Within ML-r2SCAN+rVV10 and r2SCAN, Sr15Te4Se6S5 [Pna21] is found to have an effective mass of the electron polaron of 0.69 m₀.

Within ML-DFT (r2SCAN), Cu2InBSe4 [I-4] is found to have an effective mass of the electron polaron of 0.120 m₀.

Within ML-r2SCAN+rVV10 and r2SCAN, PuO2 [C2/c] is found to have an effective mass of the electron polaron of 3.98 m₀.

Within ML-DFT (r2SCAN), CaMg2(PO4)2 [P-1] is found to have an effective mass of the electron polaron of 0.90 m₀.